Crystal & Theory & Remark & Gate electrode EWF [eV] \\
\hline
Al$_2$O$_3$ with a crystalline Nb$_3$CaN$_4$ overlayer & ML-r2SCAN & a learned potential made the glass; this method failed a lab check & 3.4 \\